Output of a DFT surrogate (not calculations):

* Ag₃SbSe₄ (space group #215), (100) slab: ML-BEEF-vdW, on RPBE's structures BEEF-vdW adsorption energy of CO -0.16 eV
* NdFe₂Ge₂ (space group #139), (001) slab: an ML model of the study of adsorption in HSE06 (starting from r2SCAN+rVV10's structures) CO adsorption energy (HSE06) -1.13 eV
* Nb6GaC4 (space group P3), (01-13) surface: ML-r²SCAN energy of adsorption of NH₃ (r²SCAN meta-GGA) -1.45 eV
* Li₃Y₂₄Ti₃Pd₅ (space group #83), (111) slab: an ML model of the study of adsorption in HSE06+D4 (starting from r2SCAN's structures) adsorption energy ΔE_O calculated with HSE06+D4 -3.79 eV
* Ba₂CuO₃ (space group #62), (210) slab: an ML model of the study of adsorption in HSE06 (starting from r2SCAN's structures) DFT-HSE06 adsorption energy of atomic fluorine -0.18 eV
* Ni2IrPt (space group P4/mmm), (110) surface: an ML model of the study of adsorption in HSE06+D4 (starting from r2SCAN's structures) adsorption energy ΔE_N calculated with HSE06+D4 -0.44 eV
* FeAl₂Sn (space group #123), (111) slab: ML-RPBE ΔE_ads(OH) at the RPBE level -0.78 eV
* Tb₂Mn₂Rh (space group #71), (001) slab: ML-RPBE E_ads(N) from RPBE -1.53 eV
* Cu₃Au (space group #221), (111) slab: ML-RPBE ΔE_ads(OH) at the RPBE level 0.34 eV
* FeNiC (space group #63), (010) slab: ML-r²SCAN DFT-r2SCAN adsorption energy of atomic fluorine -0.56 eV
* Nb2WZn (space group Fm-3m), (221) surface: ML-RPBE ΔE_ads(CO) at the RPBE level -2.14 eV
* Heusler Co₂TaAl, (110) slab: ML-RPBE E_ads(O) from RPBE -1.65 eV